Neither calculated nor measured, every value below is a machine-learned model's estimate of what the named method would find. Some random noise has been added.

We consider the Te-on-P substitution with a single Al atom replacing Ga as its nearest neighbour in GaP, for which the ML-estimated HSE06 defect binding energy (pair and separate parts all uncharged, positive means bound) is 0.9 eV.
Evaluating the pairwise binding energy for substitutional Si on the O site and the Ni-on-Al substitution on neighbouring sites in θ-Al2O3 (remark: all defects neutral) with ML-estimated HSE06 gives 4.05 eV.
The entry for a single Nb atom replacing Zn immediately neighbouring a single Se atom replacing Te in zinc-blende ZnTe records the ML-estimated HSE06 binding energy (cost of moving the two defects far apart, all species neutral) as 0.51 eV.
For the F_i defect adjacent to interstitial Ta in 3C-SiC, ML-estimated HSE06 gives the pair binding energy (neutral charge states, negative if unbound) as about 2.5 eV.
According to ML-estimated HSE06, the binding energy for a single Mn interstitial directly beside one Fe atom in place of a host Si atom in Si3N4 (remark: all defects neutral) equals about 5.0 eV.
